However they are worded, all statements below give machine-learned estimates of the named method's results, not calculations or measurements. Some random noise has been added.

For an interstitial Ni atom held at a cluster of three S substituted next to a vacancy in diamond-cubic Ge, we find the ML-HSE06 hybrid DFT neutral-interstitial binding energy to be about 1.96 eV.
The ML-HSE06 hybrid DFT value of the attachment energy (one extra neutral interstitial joining a neutral cluster, positive if bound) for a cluster of three Mg substituted next to a vacancy in diamond-cubic Ge with an interstitial Cl atom attached is 4.5 eV.
In the ML-HSE06 hybrid DFT description of a carbon–cobalt defect pair (C$_{i}$–Co$_{i}$) in zincblende SiGe (an ordered alloy), the binding energy (positive if they attract) (between neutral defects) is 1.1 eV.
For the pairing energy (neutral defects, positive means attraction) for a substitutional ruthenium impurity at the germanium site paired with a substitutional strontium impurity at the germanium site (Ru(Ge)–Sr(Ge)) in zinc-blende GeSi (alloy in an ordered configuration), the ML-HSE06 hybrid DFT value is 1.1 eV.
For the nickel–aluminum complex (Ni_Si–Al_i) in diamond cubic elemental silicon, the binding energy (positive if they attract) (between neutral defects) expected from ML-HSE06 hybrid DFT is 2.2 eV.
Using ML-HSE06 hybrid DFT, we find that the pair binding energy (neutral defects, > 0 is attractive) for a Zr–vacancy defect pair ($\mathrm{Zr_{i}}$–$\mathrm{V_{Ge}}$) in Ge (germanium) is 2.3 eV.
Next is interstitial Co trapped by a vacant site bordered by three Al in substitutional positions in diamond-cubic Ge (Fd-3m) (remark: all defects neutral), where ML-HSE06 hybrid DFT puts the stepwise interstitial binding energy at 2.4 eV.
This section concerns the vacancy-centred In3MgV cluster in Si (remark: all defects neutral), whose total vacancy-dopant binding energy in ML-HSE06 hybrid DFT is about 6.8 eV.
The ML-HSE06 hybrid DFT number for the interstitial-to-cluster binding energy of the defect in diamond cubic Si (Fd-3m) made by adding a single H interstitial to a single Bi2V defect (remark: all defects neutral) is 2.6 eV.
For a system consisting of the Al3SeV complex in diamond cubic Si (remark: all defects neutral), the ML-HSE06 hybrid DFT cumulative binding energy is 6.4 eV.
Within ML-HSE06 hybrid DFT, the incremental binding energy (separate cluster and interstitial minus the combined complex, all neutral) for diamond-cubic germanium containing a single Co interstitial attached to a complex of one vacancy and three C on adjoining lattice sites comes to 2.68 eV.
Checked the ML-HSE06 hybrid DFT neutral-interstitial binding energy for the Sn2V cluster in diamond cubic Si (Fd-3m) after capturing one C atom in an interstitial position and got 4.9 eV.
With the ML-HSE06 hybrid DFT functional, the binding energy of the complex (neutral defects, positive means attraction) for a substitutional B impurity at the Ge site complexed with H at an interstitial site in zinc-blende SiGe (an ordered alloy) works out to 1.98 eV.
